Machine-learning estimates for known or invented materials:

ML-DFT-r2SCAN predicts that crystalline MoTi on amorphous Al2O3 with 4.5 O/nm² between them (remark: a learned potential made the glass) has a work of separation W_sep without relaxation of 2.55 J/m^2.
ML-r2SCAN+rVV10 gives ThS2Cl2 [C2/m] a predicted electronic band gap of 2.25 eV.